Estimated by a model fitted to DFT

* monoclinic HfO2, B-C pair (B_Hf–C_i): ML-hybrid DFT (HSE06) complex binding energy (> 0 is attractive) for (B_Hf–C_i)^• formed from B_Hf′ + C_i^•• 3.83 eV